{"compound": "Rb3InBr6", "space_group": "P21/c", "method": "ML-r²SCAN+rVV10", "estimated Eg^SOC [eV]": 3.29}
{"compound": "SrYMgTaO6", "space_group": "P21", "method": "ML-HSE06", "estimated Eg^SOC [eV]": 6.02}
{"compound": "La3GaBi", "space_group": "Pnma", "method": "ML-r²SCAN+rVV10", "estimated Eg^SOC [eV]": 0.00}
{"compound": "LaPdPtIn2", "space_group": "R3m", "method": "ML-r2SCAN", "estimated Eg^SOC [eV]": 0.00}
{"compound": "FeMnBi2", "space_group": "R-3m", "method": "ML-r²SCAN+rVV10", "estimated Eg^SOC [eV]": 0.00}
{"compound": "Rb2CeTe3O12", "space_group": "P-1", "method": "ML-r2SCAN", "estimated Eg^SOC [eV]": 2.16}
{"compound": "Li7Eu4Ti12Nb3Al2O44", "space_group": "Cm", "method": "ML-r2SCAN", "estimated Eg^SOC [eV]": 0.55}
{"compound": "RbSeOF3", "space_group": "P21", "method": "ML-r2SCAN", "estimated Eg^SOC [eV]": 5.18}
{"compound": "SnBaCoS4", "space_group": "P-3m1", "method": "ML-HSE06", "estimated Eg^SOC [eV]": 1.24}
{"compound": "MgHf4Te8", "space_group": "P321", "method": "ML-r2SCAN", "estimated Eg^SOC [eV]": 0.00}
{"compound": "C3H14F2Rh2O13S2U2", "space_group": "P21", "method": "ML-HSE06", "estimated Eg^SOC [eV]": 2.87}
{"compound": "Co2V2O5(SeO3)2", "space_group": "P21/m", "method": "ML-r²SCAN+U", "estimated Eg^SOC [eV]": 2.04}